Output of a DFT surrogate for known or invented materials (not first-principles results).

Task: estimate the ML-r2SCAN+rVV10 with HSE06 band edges result for t-ZrO2(001) covered by Cu2O(110), lattice match 2.
Answer: ΔEv (film relative to the substrate) 3.63 eV

Q: What does ML-DFT (r2SCAN) give for orthorhombic Ba3Si11 [Immm]?
A: The plasma energy is 3.90 eV.

Task: estimate the ML-DFT (r2SCAN) result for Ge and Ta on each other's sites in Sc4Ta7Ge6 [Im-3m] (charge: 0).
Answer: energy required to interchange two atoms on nearby lattice sites 2.16 eV

Q: What does ML-HSE06 + SOC give for an In0.3125Al0.6875As0.3125Sb0.6875/InSb heterostructure on a (001) InAs substrate (remark: this method failed a lab check)?
A: The ΔEv (first layer relative to the second layer) is -0.72 eV.

Q: What does ML-hybrid DFT (HSE06) give for O on N's site in Ga3AlN4 [Pm] (remark: further charges may be stable)?
A: The (+/0) level relative to the valence band maximum is 3.70 eV.

Q: What does ML-r2SCAN with HSE06 band edges give for aluminum incorporated on the tin sublattice in stannite Cu2MgS4Sn (in the growth that favours it most) (remark: further charges may be stable)?
A: The formation energy with the Fermi level at midgap is 0.39 eV.

Task: estimate the ML-r2SCAN+rVV10 result for the triclinic Br8O3SnV2 (100) surface [P-1].
Answer: surface energy per unit area 0.13 J/m^2

Task: estimate the ML-DFT (r2SCAN) result for Co and Sc on each other's sites in ScCoN2 [Cc] (charge: 0).
Answer: energy required to interchange two atoms on nearby lattice sites 1.47 eV